# ML estimates for possibly hypothetical materials (not simulated directly)

ML-r2SCAN and r2SCAN+rVV10 gives Ca2ZnAs2 (space group Cmc21, #36) a static relative permittivity of 16.
ML-r2SCANh predicts that AlSiO3 (space group P-31m, #162) has a static relative permittivity of 7.